Machine-learning estimates, not calculations

At the ML-r²SCAN+rVV10 level, a tetragonal Ca4As2O (001)/trirutile MgTa2O6 (100) stack shows a work of interfacial separation of 1.15 J m-2. According to ML-r²SCAN+rVV10, a marcasite-type NiSb2 (010)/monoclinic Nb6C5 (11-1) stack has a work of interfacial separation of 2.27 J m-2. According to ML-r²SCAN+rVV10, Sr(111) on Ti-ended Ti2SC(0001) (211 MAX structure) (remark: this method has passed no lab check, and failed one on pairs that react) has a work of separation (WoS) of 1.68 J m-2. At the ML-r²SCAN+rVV10 level, P6222 NbSi2(0001) on P63mc CdSe(0001)A (remark: this method failed a lab check: work of separation) shows a work of interfacial separation of 1.06 J m-2.